These calculated values have been blurred a little, so none is exact

approximate r2SCAN meta-GGA gives vacancy-mediated aluminum diffusion on the scandium sublattice in bixbyite Sc2O3 in Ia-3 (-3 charge state) a 3D migration barrier of 2.05 eV. approximate HSE06 hybrid DFT gives the (Ga(As)–Mg(Ga)) defect complex in zinc-blende GaAs in F-43m a pairing energy (EF at midgap, energy cost of separating the pair) of 0.34 eV. approximate HSE06 hybrid DFT gives the (Sc(Si)–F(i)) defect complex in 4H-SiC a pairing energy ((Sc(Si)-F(i))[+] formed from Sc(Si)[0] + F(i)[+], energy cost of separating the pair) of 1.36 eV. approximate HSE06 hybrid DFT gives the (Lu(Hf)–Ta(Hf)) defect complex in m-HfO2 a transition level ε(−/2−) measured from the VBM of 5.72 eV. approximate HSE06 hybrid DFT predicts that Mg on C's site next to N on C's site in C in Fd-3m has a pairing energy ((Mg(C)-N(C))[+] formed from Mg(C)[0] + N(C)[+], energy cost of separating the pair) of 3.4 eV. approximate HSE06 hybrid DFT predicts that the (F(O)–Ge(Y)) defect complex in cubic Y2O3 in Ia-3 has a pairing energy ((F(O)-Ge(Y))[2+] formed from F(O)[+] + Ge(Y)[+], energy cost of separating the pair) of 0.46 eV. approximate HSE06 hybrid DFT predicts that the (Fe(Ga)–Be(i)) defect complex in wurtzite GaN in P63mc has a pairing energy ((Fe(Ga)-Be(i))[0] formed from Fe(Ga)[−] + Be(i)[2+] + e⁻, energy cost of separating the pair) of 1.58 eV. approximate HSE06 hybrid DFT predicts that Be on Al's site next to Si on Al's site in wurtzite AlN in P63mc has a pairing energy ((Be(Al)-Si(Al))[+] formed from Be(Al)[0] + Si(Al)[+], energy cost of separating the pair) of 0.19 eV. approximate HSE06 hybrid DFT gives the (Ge(Si)–N(i)) defect complex in c-Si a pairing energy ((Ge(Si)-N(i))[0] formed from Ge(Si)[0] + N(i)[0], energy cost of separating the pair) of 0.59 eV. approximate HSE06 hybrid DFT predicts that the (Ga(Sn)–Ta(Sn)) defect complex in rutile SnO2 in P42/mnm has a pairing energy ((Ga(Sn)-Ta(Sn))[+] formed from Ga(Sn)[0] + Ta(Sn)[+], energy cost of separating the pair) of 0.16 eV. approximate HSE06 hybrid DFT gives the (C(N)–Si(B)) defect complex in h-BN in P63/mmc a transition level ε(+/0) measured from the VBM of 1.09 eV. approximate HSE06 hybrid DFT gives the (Ca(Al)–V(Al)) defect complex in alpha-Al2O3 in R-3c (remark: Ca_Al–v_Al can rearrange into a lower defect) a transition level ε(2−/3−) measured from the VBM of 2.13 eV.